| Crystal | Space group | Method | Position of the lowest plasmon resonance [eV] |
|---|---|---|---|
| orthorhombic Cr3GaSi4 | Pmmm | ML-DFT-r2SCAN | 21.0 |
| tetragonal RaNbV2W | I4/mcm | ML-DFT-r2SCAN | 11.0 |
| hexagonal Y3Ag3RhZn2 | P-62m | ML-DFT-r2SCAN | 12.0 |
| trigonal Li7MgPb3 | P3m1 | ML-DFT-r2SCAN | 11.5 |
| In2TiSn | Fm-3m | ML-DFT-r2SCAN | 13.2 |
| orthorhombic La10Mg3ZnRu3C4 | Cmm2 | ML-DFT-r2SCAN | 11.4 |
| tetragonal La2InAg3Sn4 | P-4m2 | ML-DFT-r2SCAN | 12.0 |
| monoclinic Rh3VSi4 | Pm | ML-DFT-r2SCAN | 21.5 |
| rhombohedral CoIrN6 | R-3 | ML-DFT-r2SCAN | 11.6 |
| rhombohedral ScNb2Mn9 | R-3m | ML-DFT-r2SCAN | 13.8 |
| orthorhombic MgTiMo | Cmme | ML-DFT-r2SCAN | 12.3 |
| tetragonal FeSiSn3W | P4/nmm | ML-DFT-r2SCAN | 17.0 |
| rhombohedral Sr3Pr15In4Ga9Rh2 | R3 | ML-DFT-r2SCAN | 12.0 |
| monoclinic TaSbSe | P21/m | ML-r²SCAN+rVV10 | 20.0 |
| hexagonal CaNb6In8Au13 | P-6 | ML-DFT-r2SCAN | 12.1 |
| rhombohedral Ca3ZrAl8 | R3m | ML-DFT-r2SCAN | 13.8 |
| orthorhombic LuVAlAs | Amm2 | ML-DFT-r2SCAN | 17.1 |
| Y2AsS | R-3m | ML-DFT-r2SCAN | 1.6 |
| La2MgPt3Ga4 | P-4m2 | ML-DFT-r2SCAN | 13.4 |
| trigonal ScPt3Si2 | P-3m1 | ML-DFT-r2SCAN | 18.6 |
| Pr12Ga5C15 | P-62m | ML-DFT-r2SCAN | 13.2 |
| LaPt7Ga2 | I4/mmm | ML-DFT-r2SCAN | 14.9 |
| tetragonal EuRhC4Si2 | P4/mmm | ML-DFT-r2SCAN | 17.7 |
| MgPtIr | Imma | ML-DFT-r2SCAN | 16.6 |